Machine-learning estimates, not calculations

| formula | method | interfacial work of separation [J/m^2] |
|---|---|---|
| HfB2 (10-11)/V2B3 (010) | ML-estimated r2SCAN+rVV10 | 4.61 |